Surrogate-model predictions for real and hypothetical materials.

When rhombohedral CrAlV2O6 (chromium aluminum vanadium oxide) (R3, rhombohedral) is calculated with ML-r2SCAN+U, the hole eff. mass is 7 mₑ.

When hexagonal F8K3Sb (P63, hexagonal) is calculated with ML-DFT-r2SCAN, the hole eff. mass is 21 mₑ.

When monoclinic Cl20O4Si13 (C2, monoclinic) is calculated with ML-r2SCAN+rVV10, the hole eff. mass is 8 mₑ.

When monoclinic Cu2SrIn2S5 (copper strontium indium sulfide) (Cm, monoclinic) is calculated with ML-DFT-r2SCAN, the hole eff. mass is 0.9 mₑ.

We ran ML-DFT-r2SCAN on NaVAs2S6 (Fdd2) and found that its hole eff. mass is 4 mₑ.

When monoclinic MgS3Si (C2/m, monoclinic) is calculated with ML-r2SCAN+rVV10, the hole eff. mass is 1.6 mₑ.

When tetragonal BrCl2RbSr (P4/mbm, tetragonal) is calculated with ML-r2SCAN+rVV10, the hole eff. mass is 4 mₑ.

When trigonal HfTi2O6 (hafnium titanium oxide) (P321, trigonal) is calculated with ML-r2SCAN+rVV10, the hole eff. mass is 3.1 mₑ.

We ran ML-r2SCAN+rVV10 on Sr2(O2)Br2 (C2/c) and found that its hole eff. mass is 3.2 mₑ.

We ran ML-r2SCAN+rVV10 on PuBr3Cl (Imma) and found that its hole eff. mass is 2.7 mₑ.

We ran ML-r2SCAN+U on monoclinic Ag2O6TeZn2 (C2/m, monoclinic) and found that its hole eff. mass is 1.6 mₑ.

We ran ML-r2SCAN+U on monoclinic Sr4Fe3InO10 (strontium iron indium oxide) (P21/c, monoclinic) and found that its hole eff. mass is 2.2 mₑ.

We ran ML-r2SCAN+U on monoclinic CoCr4MgNiO13 (C2, monoclinic) and found that its hole eff. mass is 7 mₑ.

When trigonal RbInSnBr6 (rubidium indium tin bromide) (P312, trigonal) is calculated with ML-r2SCAN+rVV10, the hole eff. mass is 9 mₑ.

When monoclinic AmI3Nb2O14 (P21/c, monoclinic) is calculated with ML-DFT-r2SCAN, the hole eff. mass is 31 mₑ.

We ran ML-DFT-r2SCAN on orthorhombic Gd2WO6 (gadolinium tungsten oxide) (P212121, orthorhombic) and found that its hole eff. mass is 12 mₑ.

We ran ML-r2SCAN+U+rVV10 on NiFe2Cl6 (I-42d) and found that its hole eff. mass is 16 mₑ.

We ran ML-r2SCAN+rVV10 on K4Sr2SnP4 (Cc) and found that its hole eff. mass is 2.0 mₑ.

We ran ML-r2SCAN+rVV10 on La2SeS2 (Immm) and found that its hole eff. mass is 1.2 mₑ.

We ran ML-r2SCAN+U on orthorhombic Co3Mg2WO6 (cobalt magnesium tungsten oxide) (Pnma, orthorhombic) and found that its hole eff. mass is 4 mₑ.

When Cs4AmF10 (C2/m) is calculated with ML-DFT-r2SCAN, the hole eff. mass is 21 mₑ.

We ran ML-DFT-r2SCAN on tetragonal CuFe2SbSe4 (I-42m, tetragonal) and found that its hole eff. mass is 2.2 mₑ.

We ran ML-DFT-r2SCAN on orthorhombic Cs2PdBi2 intermetallic (Cmcm, orthorhombic) and found that its hole eff. mass is 1.6 mₑ.

When monoclinic AsInP (P21/c, monoclinic) is calculated with ML-DFT-r2SCAN, the hole eff. mass is 0.5 mₑ.